Surrogate-model predictions for known or invented materials (not calculations).

ML-HSE06 run on monoclinic NaPbB₅O₉ (No. 14), point defect In_{B} (remark: further charges may be stable) finished: (-1/0) acceptor level above the valence band = 4.52 eV
ML-r2SCAN run on Hg4Nb2O9 (P21/c), (001) surface, from the bulk band edges finished: valence band maximum below the vacuum level = 6.60 eV
ML-HSE06 run on SrCa11Fe3As2O21 (P1) finished: electronic dielectric constant = 3.59
ML-RPBE run on (110)-oriented cubic Ir₆Al₂B surface (No. 225) finished: ΔE_H (RPBE) = -0.57 eV
ML-r2SCAN+rVV10 run on trigonal Ba₇Sc₂Sn₆O₂₀ (No. 147) finished: electron effective mass m* = 0.77 m0
ML-r2SCAN on a learned potential's paths run on orthorhombic BaAcAgTe₃ (No. 62), Ba vacancy diffusion, ion charge: 1, path: the easiest finished: activation energy for migration = 1.57 eV
ML-HSE06 run on monoclinic Cs₂BaI₄ (No. 5) finished: electronic dielectric constant = 3.00
ML-r2SCAN with HSE06's shift run on amorphous Si97W3 oxynitride with 57% N (remark: a learned potential made the glass; this method failed a lab check) finished: predicted optical gap E_opt from Tauc extrapolation = 4.29 eV